Estimated by a model fitted to DFT

formula  theory  remark  result
orthorhombic Ru4Si3(001) grown on fergusonite GdNbO4(110)  ML-estimated r²SCAN+rVV10  this method failed a lab check: work of separation  interface separation energy 1.24 J m⁻²
cubic LaH2(111) grown on orthorhombic NaAlF4(010)  ML-estimated r²SCAN+rVV10  this method failed a lab check: work of separation  interface separation energy 0.41 J m⁻²
Pm-3n V3Sn(111) on P-3m1 CaMg2N2(0001)  ML-estimated r²SCAN+rVV10  this method failed a lab check: work of separation  interface separation energy 2.53 J m⁻²
rhombohedral Ni3S2(10-11) grown on orthorhombic SiSe2(110)  ML-estimated r²SCAN+rVV10  this method failed a lab check: work of separation  interface separation energy 0.57 J m⁻²
Pm-3m Ba3SnO(110) on Pm-3m LuMg(110)  ML-estimated r²SCAN+rVV10  -  interface separation energy 0.82 J m⁻²
scheelite CaWO4(101) grown on orthorhombic AlTaO4(010)  ML-estimated r²SCAN+rVV10  -  interface separation energy 1.14 J m⁻²
Sn(100)/fluorite-structured CdF2(110) interface  ML-estimated r²SCAN+rVV10  this method failed a lab check: a work of adhesion's change between two substrates  work of interfacial separation per unit area 0.7 J m⁻²
body-centered tetragonal In(101) grown on hexagonal Ta5N6(0001)  ML-estimated r²SCAN+rVV10  -  interface separation energy 2.01 J m⁻²
hexagonal NiSb(10-10) grown on cubic KZnF3(100)  ML-estimated r²SCAN+rVV10  this method failed a lab check: work of separation  interface separation energy 0.35 J m⁻²
D022 NbGa3(101) grown on rhombohedral NaHF2(11-20)  ML-estimated r²SCAN+rVV10  this method failed a lab check: work of separation  interface separation energy 0.63 J m⁻²
Pmn21 AgCd2GaS4(100) on I41/amd ThSiO4(100)  ML-estimated r²SCAN+rVV10  -  interface separation energy 0.76 J m⁻²
monoclinic ZnWO4(110) grown on tetragonal GeO2(100)  ML-estimated r²SCAN+rVV10  -  interface separation energy 0.83 J m⁻²
antifluorite Rh2P(110) grown on cubic ScPdSb(110)  ML-estimated r²SCAN+rVV10  this method failed a lab check: work of separation  interface separation energy 2.46 J m⁻²
cubic CdS(100) grown on PbFCl-type CaHBr(001)  ML-estimated r²SCAN+rVV10  -  interface separation energy 0.21 J m⁻²
Sb(0001)/Ta-terminated TaN(10−11) (tungsten carbide type) interface  ML-estimated r²SCAN+rVV10  this method has passed no lab check, and failed one on pairs that react  work of interfacial separation per unit area 2.56 J m⁻²
Al(001)/Ti-terminated 211 MAX-structured Ti2SC(0001) interface  ML-estimated r²SCAN+rVV10  this method has passed no lab check, and failed one on pairs that react  work of interfacial separation per unit area 3.91 J m⁻²
P2/c InNbO4(010) on R-3c Ga2O3(01-12)  ML-estimated r²SCAN+rVV10  -  interface separation energy 2.13 J m⁻²
monoclinic BiVO4(010) grown on spinel ZnAl2S4(100)  ML-estimated r²SCAN+rVV10  -  interface separation energy 0.8 J m⁻²
B2 TiTc(100) grown on cubic SrTiO3(100)  ML-estimated r²SCAN+rVV10  this method failed a lab check: work of separation  interface separation energy 2.32 J m⁻²
cubic Nb3Ge(111) grown on fcc Cu(110)  ML-estimated r²SCAN+rVV10  -  interface separation energy 3.91 J m⁻²
rhombohedral NaErS2(10-14) grown on tetragonal BaTiO3(110)  ML-estimated r²SCAN+rVV10  -  interface separation energy 0.84 J m⁻²
tetragonal Pt3Ge(112) grown on tetragonal HgCdTe2(100) [zincblende (110)]  ML-estimated r²SCAN+rVV10  this method failed a lab check: work of separation  interface separation energy 1.45 J m⁻²
P63/mcm Hf5Ge3(0001) on Fm-3m Rh(111)  ML-estimated r²SCAN+rVV10  -  interface separation energy 4.45 J m⁻²
cubic YMg(110) grown on rutile RuO2(110)  ML-estimated r²SCAN+rVV10  -  interface separation energy 5.76 J m⁻²
P-3m1 Co2AlSi2(0001) on P63/mmc Be(0001)  ML-estimated r²SCAN+rVV10  -  interface separation energy 2.66 J m⁻²
cubic ThN(111) grown on Td-WTe2(001)  ML-estimated r²SCAN+rVV10  -  interface separation energy 1.75 J m⁻²
CoAl(110) on HfGeO4(001) (scheelite structure)  ML-estimated r²SCAN+rVV10  this method failed a lab check: a work of adhesion's change between two substrates  work of interfacial separation per unit area 1.56 J m⁻²
fcc Ag(100) grown on trigonal CaI2(0001)  ML-estimated r²SCAN+rVV10  this method failed a lab check: work of separation  interface separation energy 0.32 J m⁻²
Ir(001)/B-type pentoxide-structured Ta2O5(111) interface  ML-estimated r²SCAN+rVV10  this method failed a lab check: a work of adhesion's change between two substrates  work of interfacial separation per unit area 1.39 J m⁻²
fcc Co(110) grown on cubic HfW2(110)  ML-estimated r²SCAN+rVV10  -  interface separation energy 5.13 J m⁻²
I4/mmm Ba4As2O(001) on P4/nmm WO3(001)  ML-estimated r²SCAN+rVV10  -  interface separation energy 1.25 J m⁻²
γ′-Cu3Al(100) grown on rhombohedral Fe2O3(0001)  ML-estimated r²SCAN+rVV10  this method failed a lab check: work of separation  interface separation energy 2.3 J m⁻²